## GaCuPtMn in F4̄3m
ML-r2SCAN results
theoretical density: 11.4 g/cc

## AlAg₃In₄Sr₂ in P4̄m2
ML-r2SCAN results
theoretical density: 6.46 g/cc